Properties predicted by machine learning for possibly hypothetical materials:

Within ML-r²SCAN, triclinic Y2(Se2H6)F8·2H2O in P-1, No. 2 is found to have a high-frequency dielectric constant ε_∞ (r2SCAN) of 2.6. orthorhombic Na4NdS12Sm3Sr4 in Cmcm, No. 63 was studied in ML-r²SCAN, where its high-frequency dielectric constant ε_∞ (r2SCAN) equals 4.7. orthorhombic CoMoO6Po in P21212, No. 18 was studied in ML-r2SCAN+U and HSE06, where its optical dielectric constant equals 5.0. monoclinic Ca5O18Os3Y4 in Pc, No. 7 was studied in ML-HSE, where its optical dielectric constant equals 4.6.